Machine-learning estimates, not calculations

1. wurtzite AlN, Ge on Al's site next to Mn on Al's site: ML-predicted HSE06 binding energy at E_F = mid-gap 0.6 eV
2. monoclinic HfO2, Sr atom occupying a Hf site beside a P atom occupying an O site: ML-HSE06 (remark: shallow levels aren't counted) energy of the +3/+1 transition below the conduction band bottom 3.2 eV
3. theta-Al2O3, N_O-C_i pair: ML-predicted HSE06 binding energy with the Fermi level at the valence band's top -0.43 eV
4. SnO2, diffusing Lu interstitials [+3], rutile: ML-predicted HSE06 migration barrier 1.53 eV
5. wurtzite ZnO (space group P63mc), 1NN complex of the Y_Zn substitutional defect with Si on the Zn sublattice: ML-estimated HSE06 neutral binding energy -0.87 eV
6. 3C-SiC, Ta atom at an interstitial site with charge 0: surrogate HSE06 energy barrier for diffusion (excluding formation) 1.61 eV
7. HfZrO4 (space group Pc), Mg_Zr-P_O pair, an ordered alloy: ML-estimated HSE06 (remark: shallow levels aren't counted) E_C − ε(+5/+3) 4.01 eV
8. hexagonal GaN, nearest-neighbour configuration of S substituting for N and Cl occupying one N site: ML-estimated HSE06 binding energy associated with Cl_N(0) + S_N(+1) → Cl_N–S_N(+1) 0 eV
9. β-Ga2O3, complex of one I atom in place of a host O atom and one Ta atom in place of a host Ga atom at nearest-neighbour separation: ML-estimated HSE06 complex binding energy with E_F at mid-gap -0.96 eV
10. α-quartz SiO2, one P atom in place of a host O atom paired with one As atom in place of a host Si atom at nearest-neighbour distance: ML-HSE06 binding energy of the pair in charge state +1 1.77 eV
11. diamond cubic Si (space group Fd-3m), extra Li atom between lattice sites immediately neighbouring a single K interstitial: ML-HSE06 reaction energy gain for K_i(+1) + Li_i(+1) → K_i–Li_i(+2) -0.27 eV
12. β-Si3N4 (space group P6_3/m, #176), complex of a substitutional S impurity at the N site and vanadium at an interstitial site: ML-predicted HSE06 binding energy (positive if they attract) (Fermi level at the conduction band's bottom) 0.69 eV
13. zinc-blende GaAs (space group F-43m), substitutional lithium on the gallium sublattice next to substitutional selenium on the arsenic sublattice: estimated HSE06 (remark: shallow levels aren't counted) energy of the 0/-1 transition above the valence band top 0.04 eV
14. cubic Sc2O3 (space group Ia-3), Li on Sc's site next to Se on O's site: estimated HSE06 (remark: shallow levels aren't counted) transition level above valence band (+4/+2) 0.67 eV
15. h-BN (space group P63/mmc), Na in place of one B atom beside a Ga_B substitution: ML-predicted HSE06 stabilization energy of the pair in Ga_B(0) + Na_B(0) + h⁺ → Ga_B–Na_B(+1) 1.24 eV